Machine-learning estimates, not calculations

Q: What does ML-estimated r²SCAN+rVV10 give for the Zr (0001)/ZrO<sub>2</sub> (111) (baddeleyite structure) interface (remark: this method failed a lab check: a work of adhesion's change between two substrates)?
A: The work of separation is 2.3 J/m².

Q: What does ML-estimated r²SCAN+rVV10 give for a film of LaS (100) on Hf<sub>3</sub>Te<sub>2</sub> (001)?
A: The work of separation is 0.8 J/m².

Task: estimate the ML-estimated r²SCAN+rVV10 result for a film of ScB<sub>12</sub> (110) on Sc<sub>3</sub>InN (110).
Answer: work of separation 3.5 J/m²

Task: estimate the ML-estimated r²SCAN+rVV10 result for a film of monoclinic ZrO<sub>2</sub> (110) on CdO (100).
Answer: work of separation 1.4 J/m²

Q: What does ML-estimated r²SCAN+rVV10 give for the Re (0001)/ScN (001) (rock salt structure) interface (remark: this method failed its lab check)?
A: The work of separation is 2.1 J/m².

Task: estimate the ML-estimated r²SCAN+rVV10 result for Cmce CoGe2(110) on C2/c CaAl4O7(100) (remark: this method failed a lab check: work of separation).
Answer: work of separation 0.8 J/m²

Q: What does ML-estimated r²SCAN+rVV10 give for a film of YPt<sub>2</sub> (110) on Nb<sub>2</sub>AlC (0001)?
A: The work of separation is 4.4 J/m².

Q: What does ML-estimated r²SCAN+rVV10 give for a film of VTc (110) on ZrOS (110) (remark: this method failed a lab check: work of separation)?
A: The work of separation is 2.3 J/m².

Task: estimate the ML-estimated r²SCAN+rVV10 result for I4/mmm NbGa3(101) on P63mc Ru7B3(10-10).
Answer: work of separation 4.1 J/m²

Task: estimate the ML-estimated r²SCAN+rVV10 result for a film of ScRh<sub>3</sub> (111) on LiBr (110) (remark: this method failed a lab check: work of separation).
Answer: work of separation 0.8 J/m²

Q: What does ML-estimated r²SCAN+rVV10 give for a film of ZrGe (001) on ZrW<sub>2</sub> (110)?
A: The work of separation is 3.2 J/m².

Q: What does ML-estimated r²SCAN+rVV10 give for a film of LiPb (10-11) on Ru (0001)?
A: The work of separation is 2.5 J/m².